Machine-learning estimates for possibly hypothetical materials (not first-principles results).

ZrW6Tc3 (P4/nmm) by ML-r²SCAN → modulus of rigidity (G) 139 GPa
Pt(S2)F4 (#146) by ML-r2SCAN+rVV10 → K_0 18.7 GPa
C13H9N5O5Zn (#13) by ML-r2SCAN+rVV10 → m_e* 6.5 m₀
La4Ir3Zn (#25) by ML-r²SCAN → K_0 76 GPa